According to ML-DD-RSH-CAM, the Sb_Te defect in BaTeO4 (barium tellurate) (I41/a, #88) (remark: further charges may be stable) has an ε(0/-) − Ev of 3.53 eV.
According to ML-r2SCAN with HSE06 band edges, a germanium atom occupying an erbium lattice site in erbium phosphate (ErPO$_{4}$) (I4$_{1}$/amd) (remark: further charges may be stable; 4f levels left out) has an ε(0/-) − Ev of 3.10 eV.
According to ML-r2SCAN+rVV10 with HSE06 band edges, interstitial H in Ge2TeSe (Pm) (remark: further charges may be stable) has an ε(0/-) − Ev of 0.00 eV.
According to ML-r2SCAN with HSE06 band edges, the Li_Be defect in K2Na4Be2O5 (P42/mnm, #136) (remark: further charges may be stable) has an ε(0/-) − Ev of 1.82 eV.
According to ML-r2SCAN+rVV10 with HSE06 band edges, the Va_Ag defect in AgInP2Te6 (I41, #80) (remark: further charges may be stable) has an ε(0/-) − Ev of 0.06 eV.
At the ML-r2SCAN with HSE06 band edges level, C on O's site in B2O3 (C2/m) (remark: further charges may be stable) shows an ε(0/-) − Ev of 4.22 eV.
At the ML-r2SCAN with HSE06 band edges level, the Va_O defect in SrNiO2 (Cmcm, #63) (remark: further charges may be stable) shows an ε(0/-) − Ev of 1.85 eV.
At the ML-r2SCAN+rVV10 with HSE06 band edges level, the Sn_Bi defect in Bi2Te3 (bismuth(III) telluride) (R-3m, #166) (remark: further charges may be stable) shows an ε(0/-) − Ev of 0.08 eV.